Output of a DFT surrogate for real and hypothetical materials (not simulated directly):

According to ML-r2SCAN, HgBiO$_2$F [P4mm, no. 99] has a predicted smallest direct gap including spin–orbit coupling (SOC) of 2.11 eV.
According to ML-r2SCAN+rVV10, triclinic Te2PdI8 [P-1] has a predicted smallest direct gap including spin–orbit coupling (SOC) of 1.03 eV.
According to ML-HSE06, Li$_2$BaSiTe$_3$Se [P1, no. 1] has a predicted smallest direct gap including spin–orbit coupling (SOC) of 1.80 eV.
According to ML-HSE06, FeAs4Te7 [P-3m1] has a predicted smallest direct gap including spin–orbit coupling (SOC) of 0.45 eV.
According to ML-r2SCAN, CeSrRb$_2$O$_4$ [P2/m, no. 10] has a predicted smallest direct gap including spin–orbit coupling (SOC) of 2.32 eV.
According to ML-r2SCAN+rVV10, SnMg$_3$Te$_4$ [C2/m, no. 12] has a predicted smallest direct gap including spin–orbit coupling (SOC) of 1.13 eV.
At the ML-r2SCAN+rVV10 level, TlScSr$_{14}$Ge$_8$Cl$_{48}$ [P2, no. 3] shows a predicted smallest direct gap including spin–orbit coupling (SOC) of 3.12 eV.
According to ML-HSE06, Ag$_2$SiTe$_3$ [R$\bar{3}$m, no. 166] has a predicted smallest direct gap including spin–orbit coupling (SOC) of 0.47 eV.
According to ML-HSE06, Fr6MgZn3Ge3N6O28 [P-1] has a predicted smallest direct gap including spin–orbit coupling (SOC) of 5.14 eV.
According to ML-r2SCAN, ZnP$_2$ [P4$_3$2$_1$2, no. 96] has a predicted smallest direct gap including spin–orbit coupling (SOC) of 1.73 eV.
According to ML-r2SCAN+rVV10, ordered TlBr$_{0.4}$Cl$_{0.6}$ [C2/m, no. 12] has a predicted smallest direct gap including spin–orbit coupling (SOC) of 2.25 eV.
According to ML-HSE06, RbSbO$_8$I$_2$ [P2$_1$/c, no. 14] has a predicted smallest direct gap including spin–orbit coupling (SOC) of 4.58 eV.
At the ML-HSE06 level, AsPSe3 [Pnma] shows a predicted smallest direct gap including spin–orbit coupling (SOC) of 1.10 eV.
At the ML-r2SCAN+rVV10 level, CdYTlS$_3$ [Cmcm, no. 63] shows a predicted smallest direct gap including spin–orbit coupling (SOC) of 2.56 eV.
At the ML-HSE06 level, Na2LaAcTe4 [Pmn21] shows a predicted smallest direct gap including spin–orbit coupling (SOC) of 2.06 eV.
At the ML-r2SCAN+rVV10 level, Li4Zr3ScCr3PtS16 [Pmc21] shows a predicted smallest direct gap including spin–orbit coupling (SOC) of 0.69 eV.
At the ML-r2SCAN+rVV10 level, CsBiCdBr6 [P312] shows a predicted smallest direct gap including spin–orbit coupling (SOC) of 2.81 eV.
According to ML-HSE06, WLi$_2$Te$_4$O$_{12}$ [C2/c, no. 15] has a predicted smallest direct gap including spin–orbit coupling (SOC) of 4.20 eV.
At the ML-GW (G0W0 from r2SCAN) level, Ca$_4$Te$_3$RuO$_{12}$ [C2, no. 5] shows a predicted smallest direct gap including spin–orbit coupling (SOC) of 2.70 eV.
At the ML-HSE06 level, C$_{10}$H$_{10}$O$_5$Ge [P$\bar{1}$, no. 2] shows a predicted smallest direct gap including spin–orbit coupling (SOC) of 4.10 eV.
According to ML-HSE06, Tl$_2$CsSF [P2$_1$/m, no. 11] has a predicted smallest direct gap including spin–orbit coupling (SOC) of 1.92 eV.
According to ML-HSE06, WRb$_2$Te$_4$O$_{12}$ [C2/c, no. 15] has a predicted smallest direct gap including spin–orbit coupling (SOC) of 4.17 eV.
At the ML-HSE06 level, ThCaLiNaF$_8$ [C2/c, no. 15] shows a predicted smallest direct gap including spin–orbit coupling (SOC) of 9.07 eV.
According to ML-HSE06, ScTl$_2$RbF$_6$ [P2$_1$/c, no. 14] has a predicted smallest direct gap including spin–orbit coupling (SOC) of 5.52 eV.
At the ML-HSE06 level, S$_4$H$_{12}$Cl$_4$Se$_2$Te [P2$_1$/c, no. 14] shows a predicted smallest direct gap including spin–orbit coupling (SOC) of 2.72 eV.
At the ML-HSE06 level, K3SiTe3 [C2/m] shows a predicted smallest direct gap including spin–orbit coupling (SOC) of 2.62 eV.
At the ML-r2SCAN level, HfInSbO$_6$ [P$\bar{3}$1c, no. 163] shows a predicted smallest direct gap including spin–orbit coupling (SOC) of 3.05 eV.
At the ML-HSE06 level, Te$_4$Se$_3$SO$_{16}$ [P$\bar{1}$, no. 2] shows a predicted smallest direct gap including spin–orbit coupling (SOC) of 4.31 eV.
At the ML-HSE06 level, C$_{10}$H$_{10}$O$_5$Pb [P$\bar{1}$, no. 2] shows a predicted smallest direct gap including spin–orbit coupling (SOC) of 4.58 eV.
According to ML-HSE06, PbKIF$_2$ [Cmcm, no. 63] has a predicted smallest direct gap including spin–orbit coupling (SOC) of 3.80 eV.
According to ML-r2SCAN+rVV10, TlSiAsTe3 [P21/m] has a predicted smallest direct gap including spin–orbit coupling (SOC) of 0.66 eV.
According to ML-r2SCAN, YGaTeO6 [P-31c] has a predicted smallest direct gap including spin–orbit coupling (SOC) of 4.30 eV.